Compound	Symmetry	Case	Theory	IP [eV]
monoclinic K2Hg3S4	C2/c	(100) surface plane, from the bulk band edges	ML-HSE06	5.43
Al2BiSb	Pna21	(120) surface, from the bulk band edges	ML-r2SCAN	4.76
GeAs2Te4	P63mc	(21-30) surface, from the bulk band edges	ML-HSE06	4.76
monoclinic copper metaborate	Pc	(010) surface plane, from the bulk band edges	ML-r2SCAN	7.12
monoclinic Ca2WO3F4	Cc	(010) surface plane, from the bulk band edges	ML-r2SCAN	8.15
triclinic Gd4Hf3O12	P-1	(100) surface plane, from the bulk band edges	ML-r2SCAN	5.54
orthorhombic SbAsTe3	Pnma	(001) surface plane, from the bulk band edges	ML-HSE06	4.86
tetragonal Ag2CdGeO4	I-4	(100) surface plane, from the bulk band edges	ML-r2SCAN	6.31